Surrogate-model predictions

estimated r2SCAN+rVV10 gives a film of emplectite BiCuS2(001) on tetragonal Cu2CdSiTe4(001) a work of separation of 0.45 J m-2.
estimated r2SCAN+rVV10 gives a film of hexagonal Zr5Si3(0001) on trigonal MgBe2N2(0001) (remark: this method failed a lab check: work of separation) a work of separation of 1.58 J m-2.